Predictions of a model fitted to DFT for known or invented materials (not calculations):

Zn-site Ni (NiZn) in double perovskite La2ZnPtO6 (growth conditions giving the lowest defect formation energy) was studied in ML-r2SCAN with HSE06 band edges (remark: further charges may be stable), where its defect formation enthalpy with the Fermi energy at midgap equals -0.01 eV.
A neutral K vacancy (VK) in B1 K3 P2 [C2/c, No. 15] (at the K-rich extreme) was studied in ML-r2SCAN+rVV10, where its formation energy equals 2.37 eV.
Within ML-r²SCAN, Al1 Au2 Y1 [P6_3/mmc, No. 194] is found to have a plasma frequency ωp of 4.78 eV.
Within ML-HSE06 + spin-orbit coupling, a Mg0.5Hg0.5Te/Mg0.6875Cd0.3125Te heterostructure (substrate: MgSe0.1875Te0.8125(110)) (remark: this method failed a lab check) is found to have a CBO (Cd0.3125Mg0.6875Te − Hg0.5Mg0.5Te) of 0.82 eV.